Formula; Method; Unrelaxed work of adhesion [J m-2]
monolayer PtSe2 on Ni(100); ML-r²SCAN+rVV10; 1.83
Rh(111)/ML Sb2Te3; ML-r²SCAN+rVV10; 2.00